Estimated by a model fitted to DFT

film of CuCl(110) [F-43m] on Sm2O2Se(01-11) [P-3m1]; ML-estimated r²SCAN+rVV10; work of separation 0.55 J m⁻²
P42/mnm RuO2(101) on Pnma Cr3C(001); ML-estimated r²SCAN+rVV10; work of separation 5.2 J m⁻²
film of PdGe(111) [Pnma] on CdBr2(0001) [P6_3mc] [4H polytype]; ML-estimated r²SCAN+rVV10 (remark: this method failed a lab check: work of separation); work of separation 0.47 J m⁻²
film of HoTl(100) [Pm-3m] on Pd2Si(11-21) [P-62m]; ML-estimated r²SCAN+rVV10; work of separation 3.18 J m⁻²
P63/mmc Sr(10-11) on P63/mmc Mg(10-10); ML-estimated r²SCAN+rVV10; work of separation 1.09 J m⁻²
film of NbSi2(0001) [P6_222] on Li(110) [Im-3m]; ML-estimated r²SCAN+rVV10; work of separation 1.93 J m⁻²
film of NdSe(100) [Fm-3m] on LaS(100) [Fm-3m]; ML-estimated r²SCAN+rVV10; work of separation 1.54 J m⁻²
film of Bi12GeO20(100) [I23] on GaF3(01-12) [R-3c]; ML-estimated r²SCAN+rVV10; work of separation 1.17 J m⁻²